Estimated by a model fitted to DFT

formula  method  remark  interfacial work of separation [J/m²]
fcc Cu (111)/rhombohedral Bi$_2$Te$_2$S (0001) stack  surrogate r2SCAN+rVV10  this method failed a lab check: work of separation  0.9
hexagonal Hf (0001)/rhombohedral Ti$_2$O$_3$ (01-12) stack  surrogate r2SCAN+rVV10  -  2.72
hexagonal PtSn (10-11)/hexagonal NbN (10-12) stack  surrogate r2SCAN+rVV10  -  3.74
fcc Rh (110)/cubic ScB$_{12}$ (110) stack  surrogate r2SCAN+rVV10  -  5.12
tetragonal MoSi$_2$ (001)/rhombohedral Bi$_2$Te$_3$ (0001) stack  surrogate r2SCAN+rVV10  this method failed a lab check: work of separation  0.65
Td-WTe$_2$ (001)/cubic BaSe (100) stack  surrogate r2SCAN+rVV10  this method failed a lab check: work of separation  0.35
α-Th (111)/orthorhombic CaBr$_2$ (110) stack  surrogate r2SCAN+rVV10  this method failed a lab check: work of separation  0.47
rhombohedral LiRhO$_2$ (10-14)/rock-salt LiF (100) stack  surrogate r2SCAN+rVV10  -  0.5
I4/mcm Zr2Ni(110) on I-42d AgInTe2(001)  surrogate r2SCAN+rVV10  this method failed a lab check: work of separation  2.79
matlockite-type PbBrF (001)/cubic CdSe (110) stack  surrogate r2SCAN+rVV10  -  0.32
tetragonal BaNb$_4$O$_6$ (001)/rhombohedral GeTe (11-20) stack  surrogate r2SCAN+rVV10  this method failed a lab check: work of separation  0.87
monoclinic Ag$_2$SiS$_3$ (001)/cubic GaN (100) stack  surrogate r2SCAN+rVV10  -  2.03
Al (001)/fluorite-structured PbF$_2$ (111) interface  surrogate r2SCAN+rVV10  this method failed a lab check: a work of adhesion's change between two substrates  0.95
orthorhombic V$_2$B$_3$ (010)/tetragonal AgGaSe$_2$ (101) stack  surrogate r2SCAN+rVV10  this method failed a lab check: work of separation  2.13
cubic BaMoO$_3$ (111)/bcc Na (100) stack  surrogate r2SCAN+rVV10  -  0.92
CuZn(110) on Mo2C(110) (ζ-Fe2N structure)  surrogate r2SCAN+rVV10  this method has passed no lab check, and failed one on pairs that react  3.24